Machine-learning estimates, not calculations

| crystal | functional | remark | work of separation [J/m²] |
|---|---|---|---|
| Fm-3m Al(111) on Fd-3m MgAl2O4(111) | ML-estimated r²SCAN+rVV10 | this method failed a lab check: work of separation | 2.34 |
| Cmme Pb2OClF(010) on Pm-3m SrTiO3(100) | ML-estimated r²SCAN+rVV10 | - | 0.42 |
| YPd3(100)/Sn(110) interface | ML-estimated r²SCAN+rVV10 | - | 3.01 |
| ZrB2(10-11)/TlBr(110) interface | ML-estimated r²SCAN+rVV10 | this method failed a lab check: work of separation | 0.97 |
| Pm-3m KMgH3(110) on Fd-3m ZnAl2O4(110) | ML-estimated r²SCAN+rVV10 | - | 2.19 |
| Cu(111)/VRh3(100) interface | ML-estimated r²SCAN+rVV10 | - | 4.05 |
| Rh(111)/Nd2O3(01-11) interface | ML-estimated r²SCAN+rVV10 | this method failed a lab check: work of separation | 1.68 |
| RuO2(110)/HfS2(0001) interface | ML-estimated r²SCAN+rVV10 | this method failed a lab check: work of separation | 0.37 |
| Ti(10-10)/TaMoN(001) interface | ML-estimated r²SCAN+rVV10 | - | 3.59 |
| Ta(110)/CaO(100) interface | ML-estimated r²SCAN+rVV10 | this method failed a lab check: work of separation | 1.34 |
| HfRu(100)/Y2Si2O7(110) interface | ML-estimated r²SCAN+rVV10 | this method failed a lab check: work of separation | 1.65 |
| P42/mnm GeO2(110) on Fm-3m Mg2Ge(110) | ML-estimated r²SCAN+rVV10 | - | 2.02 |
| TiAl3(001)/SrPd5(0001) interface | ML-estimated r²SCAN+rVV10 | - | 5.09 |
| Ba2PCl(10-14)/NaF(100) interface | ML-estimated r²SCAN+rVV10 | - | 0.42 |
| BaHI(001)/BiPO4(10-10) interface | ML-estimated r²SCAN+rVV10 | - | 0.29 |
| MgAl2Se4(0001)/SbI3(0001) interface | ML-estimated r²SCAN+rVV10 | - | 0.2 |
| Pnma Cr3C(010) on P63/mmc Ti3Al(0001) | ML-estimated r²SCAN+rVV10 | - | 5.36 |
| TaAs(001)/WP2(010) interface | ML-estimated r²SCAN+rVV10 | - | 3.61 |
| Fm-3m Rb2PtCl6(110) on Fd-3m Si(110) | ML-estimated r²SCAN+rVV10 | - | 0.76 |
| ScNi2(111)/CsICl2(01-12) interface | ML-estimated r²SCAN+rVV10 | this method failed a lab check: work of separation | 2.7 |
| TiAlN2(001) [rock salt (100)]/AgInTe2(001) interface | ML-estimated r²SCAN+rVV10 | this method failed a lab check: work of separation | 1.27 |
| Ag3Sn(001)/NbIr3(100) interface | ML-estimated r²SCAN+rVV10 | - | 3.42 |
| FeNi(001)/LaZn(100) interface | ML-estimated r²SCAN+rVV10 | - | 3.31 |
| Hf5Si3(10-11)/MgCl2(0001) interface | ML-estimated r²SCAN+rVV10 | this method failed a lab check: work of separation | 0.41 |
| TaN(11-20) [P-6m2]/Co2Si(100) interface | ML-estimated r²SCAN+rVV10 | - | 4.23 |
| FePt(100)/LiTaO3(11-20) interface | ML-estimated r²SCAN+rVV10 | this method failed a lab check: work of separation | 1.75 |
| Ru(0001)/trigonal SiO2(01-11) interface | ML-estimated r²SCAN+rVV10 | this method failed a lab check: work of separation | 1.94 |
| Pt2Si(101)/Ti2InN(0001) interface | ML-estimated r²SCAN+rVV10 | - | 4.4 |
| Co(0001) on top of rutile-type GeO2(101) | ML-estimated r²SCAN+rVV10 | this method failed a lab check: a work of adhesion's change between two substrates | 1.97 |
| Pt(001) on top of MoN(10−11) | ML-estimated r²SCAN+rVV10 | this method has passed no lab check, and failed one on pairs that react | 3.66 |
| ZrC(100)/MoSi2(101) interface | ML-estimated r²SCAN+rVV10 | - | 2.57 |
| P63/mmc Ta2AlC(0001) on Pna21 MgGeN2(010) | ML-estimated r²SCAN+rVV10 | this method failed a lab check: work of separation | 3.37 |